* RbSn2(PO4)3 (space group R-3): ML-hybrid DFT (HSE06) electronic contribution to the polarizability 21 Å³ per formula unit
* Ca5NiO6 (space group C2/m): ML-r2SCAN+U and HSE06 electronic contribution to the polarizability 17 Å³ per formula unit
* LaMnO6SnZn (space group Pc, no. 7): ML-r2SCAN+U and HSE06 electronic contribution to the polarizability 16 Å³ per formula unit
* Al6Mo5O21Sb3 (space group Pbca, no. 61): ML-hybrid DFT (HSE06) electronic contribution to the polarizability 44 Å³ per formula unit